ML estimates for possibly hypothetical materials (not simulated directly).

When Lu66Te34 glass is calculated with ML-r2SCAN with HSE06's shift (remark: a learned potential made the glass; this method failed a lab check), the predicted Tauc gap is 2.31 eV.

When Si0.76Mg0.24O1.35N0.28 glass is calculated with ML-r2SCAN with HSE06's shift (remark: a learned potential made the glass; this method failed a lab check), the predicted Tauc gap is 5.81 eV.

We ran ML-r2SCAN with HSE06's shift on amorphous La48Al42Ba10 oxynitride with 32% N (remark: a learned potential made the glass; this method failed a lab check) and found that its predicted Tauc gap is 3.42 eV.

We ran ML-r2SCAN with HSE06's shift on As49Se30In12Te9 glass (remark: a learned potential made the glass; this method failed a lab check) and found that its predicted Tauc gap is 0.98 eV.

We ran ML-r2SCAN with HSE06's shift on S52Sb22Se15Ge11 glass (remark: a learned potential made the glass; this method failed a lab check) and found that its predicted Tauc gap is 1.95 eV.

We ran ML-r2SCAN with HSE06's shift on Sc2O3-GeO2-WO3 glass (molar ratio 35.1:45.9:18.9) (remark: a learned potential made the glass; this method failed a lab check) and found that its predicted Tauc gap is 4.61 eV.

When amorphous Sn60In40 oxide is calculated with ML-r2SCAN with HSE06's shift (remark: a learned potential made the glass; this method failed a lab check), the predicted Tauc gap is 2.10 eV.

When amorphous W17Sb23As21Al39 is calculated with ML-r2SCAN with HSE06's shift (remark: a learned potential made the glass; this method failed a lab check), the predicted Tauc gap is 1.57 eV.

We ran ML-r2SCAN with HSE06's shift on SiO2-SrO-GeO2 glass (molar ratio 60:32:8) (remark: a learned potential made the glass; this method failed a lab check) and found that its predicted Tauc gap is 5.83 eV.

We ran ML-r2SCAN with HSE06's shift on amorphous B59Y41 oxide (remark: a learned potential made the glass; this method failed a lab check) and found that its predicted Tauc gap is 6.49 eV.

We ran ML-r2SCAN with HSE06's shift on TiO2-Nb2O5-GeO2-SnO2 glass (molar ratio 60.1:15.6:13.9:10.4) (remark: a learned potential made the glass; this method failed a lab check) and found that its predicted Tauc gap is 4.07 eV.

When TiO2-La2O3-Bi2O3 glass (molar ratio 89.5:5.5:5) is calculated with ML-r2SCAN with HSE06's shift (remark: a learned potential made the glass; this method failed a lab check), the predicted Tauc gap is 3.92 eV.